formula; symmetry; system; theory; vacuum work function [eV]
Ir2Rh2Cu; C2/c; (021) surface; ML-r²SCAN; 5.10